Estimates, from a fitted model

Columns: ML-estimated S-wave velocity [mm/μs]; ML-estimated thermal conductivity λ [W/m·K]; ML-estimated highest phonon frequency [cm⁻¹]; ML-estimated volume per atom V₀ [Å³ per atom]; ML-estimated formation enthalpy [eV/atom]
Ba0.42Cr4Sb7.9Sn4.1 = 2.2, 3.83, 212, 24.4, -0.15
Ag2Se0.98O0.02 = 1.3, 0.339, 216, 20.0, -0.13